Estimates, from a fitted model

Columns: ML-estimated ionization energy IE [eV]; ML-estimated band gap [eV]; ML-estimated formation enthalpy [eV/atom]; ML-estimated characteristic Debye temperature [K]; ML-estimated volume per atom [Å³ per atom]
HgH3C4N2F2 is 6.90 3.33 -0.32 200 11.86
Pm-3m CH5N2SnCl3 is 6.81 3.43 -0.48 200 15.29
C2/c Cu2Re3S6 is 5.45 0.75 -0.49 250 17.59
CoSiTe is 5.30 0.50 -0.29 430 17.10
Sn3P4 is 5.11 0.87 -0.15 290 22.5
Pd2S4Se is 5.67 1.14 -0.25 220 20.5
Rb2Ge4PtBr2N4 is 5.13 2.30 -0.58 250 21.1
MgSnP2 is 5.72 1.92 -0.42 350 24.7